| formula | space group | case | method | remark | result |
|---|---|---|---|---|---|
| amorphous SiO2/HfO2 with an oxide layer of 75% In and 25% Ta | - | - | ML-r²SCAN | a learned potential made the glass; this method failed a lab check; the HfO2 is largely crystalline | ΔVt -0.116 V |
| Fe6GaMo5 | Immm | - | ML-r²SCAN | - | plasma frequency ω_p 2.76 eV |
| amorphous SiO2/HfO2 with an oxide layer of 75% Pb and 25% V | - | - | ML-r²SCAN | a learned potential made the glass; this method failed a lab check; the HfO2 is largely crystalline | ΔVt -0.756 V |
| C15H16N2O4 | P-1 | - | ML-r2SCAN+rVV10 | - | hole eff. mass 10.0 mₑ |
| GaAs/a-Hf0.9Sr0.1O1.16N0.5 interface | - | - | ML-r2SCAN with hybrid band edges | a learned potential made the glass; this method failed a lab check | conduction band offset (Hf0.9Sr0.1O1.16N0.5 relative to GaAs) 1.53 eV |
| YTe3 in bilayer form | - | - | ML-r2SCAN+rVV10 | this method failed a lab check | work of separation W_sep 0.380 J/m2 |
| Hf3N4S6Ta6Zr3 | R-3m | - | ML-r²SCAN | - | resistivity ρ at 300 K 64 μΩ cm |
| Cu2Pd3Rh2Y5Zn12 | Imm2 | - | ML-r²SCAN | - | formation energy per atom -0.53 eV per atom |
| Ca3N6Si2Sr2 | C2/m | (11-2) face | ML-r²SCAN | - | ionization potential (IP) 2.47 eV |
| crystalline Sb on a-ZrO2, interfacial oxygen 7 nm⁻² | - | - | ML-r²SCAN | a learned potential made the glass; this method failed a lab check | eWF 4.96 eV |
| InxGa1−xAs (x = 0.4375)/Al0.3125Ga0.6875As0.75Sb0.25 heterojunction, strained to GaAs0.5Sb0.5 (001) | - | - | ML-HSE06 with spin–orbit coupling | this method failed a lab check | valence band offset of In0.4375Ga0.5625As with respect to Al0.3125Ga0.6875As0.75Sb0.25 -0.13 eV |
| LaNiC2 (lanthanum nickel dicarbide) | Amm2 | (001) face | ML-GGA-PBEsol | - | E_surf 1.46 J/m2 |